Surrogate-model predictions

estimated HSE06 hybrid DFT gives a nearest-neighbor Mo_{Ga}–Ca_{Ga} pair in β-gallium sesquioxide [C2/m] (remark: shallow levels aren't counted) a (+1/+2) thermodynamic transition level above the valence band edge of 1.76 eV.
estimated HSE06 hybrid DFT predicts that a nearest-neighbor Y_{Si}–Mg_{Si} pair in β-trisilicon tetranitride has a pairing energy (Fermi energy at the conduction band edge, isolated defects minus complex) of -1.22 eV.
surrogate HSE06 hybrid DFT predicts that a nearest-neighbor Ti_{Hf}–Ta_{Hf} pair in baddeleyite-type hafnium(IV) oxide has a pairing energy (neutral defects, isolated defects minus complex) of 1.16 eV.
ML-HSE06 hybrid DFT gives a nearest-neighbor Mg_{B}–C_{B} pair in c-boron nitride (remark: shallow levels aren't counted) a (0/+1) thermodynamic transition level below the conduction band edge of 5.65 eV.
surrogate HSE06 hybrid DFT predicts that a nearest-neighbor Be_{i}–Hf_{Al} pair in 2H-aluminium nitride has a pairing energy (Hf_{Al}^{0} + Be_{i}^{0} → (Hf_{Al}–Be_{i})^{0}, isolated defects minus complex) of 1.04 eV.
ML-HSE06 hybrid DFT gives a nearest-neighbor Ba_{Ge}–As_{O} pair in rutile germanium(IV) oxide [P42/mnm] a pairing energy (Fermi energy at mid-gap, isolated defects minus complex) of 2.75 eV.
ML-HSE06 hybrid DFT predicts that a nearest-neighbor H_{i}–Ba_{Si} pair in alpha-quartz silicon(IV) oxide (remark: shallow levels aren't counted) has a (+1/+2) thermodynamic transition level above the valence band edge of 0.27 eV.
surrogate HSE06 hybrid DFT gives Hf on Y's site next to interstitial Cl in cubic Y2O3 [Ia-3] a pairing energy (neutral defects, isolated defects minus complex) of 3.04 eV.